formula; symmetry; method; result
V5Rh6Zn; Immm; ML-r²SCAN; mass density 10 g/cc
orthorhombic AuRu2Al6Sr; #69; ML-r²SCAN; interband part of Im ε(ω) at a photon energy of 1 eV 28